Rough figures, taken from calculations and perturbed at random.

Approximate HSE06 puts the association energy for neutral defects (energy cost of separating the pair) for F on O's site next to N on O's site in anatase TiO2 (I41/amd) at 1.95 eV.
Turning to a N–In defect pair (NO–InHf) in monoclinic HfO2, the approximate HSE06 association energy for neutral defects (energy cost of separating the pair) amounts to 1.79 eV.
We report the approximate HSE06 association energy for neutral defects (energy cost of separating the pair) for a Sn–Sb defect pair (SnSi–SbSi) in diamond cubic Si (Fd-3m, cubic) as about -0.04 eV.
If approximate HSE06 is used for a F–Si defect pair (F(i)–Si(C)) in 4H-SiC, the resulting association energy for neutral defects (energy cost of separating the pair) is 1.49 eV.
The approximate HSE06 value of the association energy for neutral defects (energy cost of separating the pair) for a Zr–Y defect pair (ZrLa–YLa) in hexagonal La2O3 (remark: a level of Zr_La(0) may be missing) is 0.08 eV.
In the approximate HSE06 description of a Pt–C defect pair (PtSi–CSi) in Si-I, the association energy for neutral defects (energy cost of separating the pair) is 1.03 eV.
Modelling a vacancy–Cl defect pair (VCu–ClO) in Cu2O (Pn-3m, cubic) (remark: the host may rearrange around v_Cu(0)) with approximate HSE06, one finds that the association energy for neutral defects (energy cost of separating the pair) is about 3.4 eV.
Within the approximate HSE06 approximation, the association energy for neutral defects (energy cost of separating the pair) for Al on In's site next to Zr on In's site in bixbyite In2O3 (Ia-3) takes the value about 0.5 eV.
